# Approximate values from a learned model for possibly hypothetical materials (not simulated directly)

| Crystal | Symmetry | System | Functional | Remark | Result |
|---|---|---|---|---|---|
| Cu2 Ni1 Sn3 Ti6 Zr2 | No. 65 | - | ML-DFT (r2SCAN) | without LO-TO splitting | highest-frequency Γ mode without LO–TO splitting 309 cm^-1 |
| Sn(101)/monolayer PtSe2 junction | - | - | ML-r²SCAN+rVV10 | - | unrelaxed work of separation W_sep 0.48 J m-2 |
| Ca1 O5 Ti2 | No. 55 | Ca-site La (LaCa), in the growth that favours it most | ML-r²SCAN with HSE06 band edges | further charges may be stable | formation energy with the Fermi level at midgap -1.82 eV |
| Ru(0001) on a MnF2(100) substrate | - | - | ML-r²SCAN+rVV10 | this method failed a lab check | work per unit area to separate the interface into two free surfaces 1.01 J m-2 |
| Nb2PtAl | P3m1 | (10-12) surface | ML-DFT (r2SCAN) | - | surface energy γ 2.17 J m-2 |
| Ti6NiZn | Pm-3 | (100) surface | ML-DFT (r2SCAN) | - | work function φ 3.72 eV |
| (010) Ga2 Se4 Sr1 surface | No. 66 | from the bulk band edges | ML-hybrid DFT (HSE06) | - | valence band maximum below the vacuum level 4.73 eV |
| Ca7 Co9 Pd1 Y6 | No. 15 | - | ML-DFT (r2SCAN) | - | modulus of elasticity in shear 21.5 GPa |
| FeI3 bilayer | - | - | ML-r²SCAN+rVV10 | this method failed a lab check | energy per unit area required to separate the layers 0.215 J m-2 |
| Ga1 Ti3 V3 | No. 223 | - | ML-DFT (r2SCAN) | - | enthalpy of formation -0.10 eV per atom |
| (10-1) Se3 Si1 Te1 surface | No. 11 | - | ML-r²SCAN+rVV10 | - | valence band maximum below the vacuum level 5.20 eV |
| Pt | - | dilute Cr dopant | ML-DFT (r2SCAN) | - | E_sol relative to the pure solute element -1.54 eV |
| Hf1 In2 | No. 63 | - | ML-DFT (r2SCAN) | - | room-temperature resistivity 22.5 μΩ·cm |
| Er2 F4 O4 Pb2 S3 | No. 1 | - | ML-DFT (r2SCAN) | without LO-TO splitting | highest-frequency Γ mode without LO–TO splitting 860 cm^-1 |
| La2Pd3Ga4Sn | P-4m2 | (112) surface | ML-DFT (r2SCAN) | - | work function φ 3.81 eV |
| K2 Pd3 S4 | No. 70 | - | ML-r²SCAN+rVV10 | - | bulk elastic modulus 30.1 GPa |
| B5 Sc1 | No. 191 | - | ML-DFT (r2SCAN) | - | bulk elastic modulus 201 GPa |
| film of SnF3(111) on SiC(100) (F-43m), coincidence cell 2 | - | - | ML-r²SCAN+rVV10 with HSE06 band edges | - | VBM of the film relative to the substrate -1.65 eV |
| (110) Be1 Hg4 Mg11 Te16 surface | No. 121 | - | ML-DFT (r2SCAN) | - | surface energy γ 0.32 J m-2 |
| GeAs2S | P-3m1 | (01-12) surface | ML-DFT (r2SCAN) | - | work function φ 4.76 eV |
| InNi(ScO4)2 | P21/m | - | ML-hybrid DFT (HSE06) | - | predicted band gap 1.57 eV |
| (310) Nb2 S3 U2 surface | No. 12 | - | ML-DFT-PBEsol | - | surface energy γ 1.22 J m-2 |
| Na12Sm2Zr3TeO14 | P-1 | - | ML-DFT (r2SCAN) | - | high-frequency dielectric constant 3.57 |
| La2FePtC | P4/mmm | - | ML-DFT (r2SCAN) | - | predicted band gap 0.00 eV |
| In0.1875Al0.125Ga0.6875P–In0.5Al0.375Ga0.125Sb heterointerface on a (001) GaAs substrate | - | - | ML-HSE06 + SOC | this method failed a lab check | VBM of the first layer relative to the second layer -1.50 eV |
| 2L-ZnIn2Se4 (SG 160) | - | - | ML-r²SCAN+rVV10 | this method failed a lab check | energy per unit area required to separate the layers 0.340 J m-2 |
| Li3 Mg2 O6 Sb1 | No. 12 | - | ML-DFT (r2SCAN) | without LO-TO splitting | highest-frequency Γ mode without LO–TO splitting 665 cm^-1 |
| La6TeSe2F12 | R-3m | - | ML-DFT (r2SCAN) | - | modulus of elasticity in shear 40.6 GPa |
| Cl1 Dy1 H2 O2 | No. 11 | - | ML-hybrid DFT (HSE06) | - | high-frequency dielectric constant 3.22 |
| P3121 AlPO4(10-10) on P21/m HfSe3(001) | - | - | ML-r²SCAN+rVV10 with HSE06 band edges | - | VBM of the film relative to the substrate -4.89 eV |
| Pnma YF3(010) on P63/mmc Ru(0001) | - | - | ML-r²SCAN+rVV10 | this method failed a lab check | work per unit area to separate the interface into two free surfaces 0.79 J m-2 |
| P63/mmc Ti(10-10) on Pmn21 AgCu2PS4(110) | - | - | ML-r²SCAN+rVV10 with HSE06 band edges | this method failed a lab check | Schottky barrier to the conduction band 1.69 eV |